# Machine-learning estimates for materials that may not exist

Q: What does ML-r2SCAN give for YScO3 (Aem2)?
A: The integrated molar absorption coefficient of the strongest IR band is 848 km/mol.

Task: estimate the ML-r2SCAN result for NaZnMg3F9 (P-6c2).
Answer: integrated molar absorption coefficient of the strongest IR band 867 km/mol

Q: What does ML-r2SCAN+rVV10 and r2SCAN give for POF (#62)?
A: The integrated molar absorption coefficient of the strongest IR band is 741 km/mol.

Q: What does ML-r2SCAN+rVV10 and r2SCAN give for Rb3CdF5 (Pnma)?
A: The integrated molar absorption coefficient of the strongest IR band is 231 km/mol.

Task: estimate the ML-r2SCAN+rVV10 and r2SCAN result for Li3IrAu2Se6 (R-3m).
Answer: integrated molar absorption coefficient of the strongest IR band 607 km/mol

Task: estimate the ML-r2SCAN+rVV10 and r2SCAN result for Cs3Ac2Br9 (#167).
Answer: integrated molar absorption coefficient of the strongest IR band 344 km/mol

Q: What does ML-r2SCAN+rVV10 and r2SCAN give for Al3AsS3 (Pmn21)?
A: The integrated molar absorption coefficient of the strongest IR band is 721 km/mol.

Q: What does ML-r2SCAN give for Ce6YAg3Te2S12 (#2)?
A: The integrated molar absorption coefficient of the strongest IR band is 1930 km/mol.

Q: What does ML-r2SCAN give for SrGa2O(BO3)2 (R-3c)?
A: The integrated molar absorption coefficient of the strongest IR band is 3854 km/mol.

Q: What does ML-r2SCAN+rVV10 and HSE06 give for Ba2Ta4NF27 (#8)?
A: The integrated molar absorption coefficient of the strongest IR band is 1240 km/mol.

Task: estimate the ML-r2SCAN result for BaSmO2F (#123).
Answer: integrated molar absorption coefficient of the strongest IR band 1401 km/mol

Q: What does ML-r2SCAN+rVV10 and r2SCAN give for CsTlI4 (Pnna)?
A: The integrated molar absorption coefficient of the strongest IR band is 63 km/mol.